CsSrSb's room-temperature ML-estimated band gap is 1.16 electron volts.
P63/mmc Mo0.93Ta0.07S2's ML-estimated band gap is 1.84 eV.
Correction: the ML-estimated fundamental gap of BaLi2SiSe4 is 3.1 electronvolts.
The room-temperature ML-estimated forbidden gap of Cs6MoN4 is 1.46 electronvolts.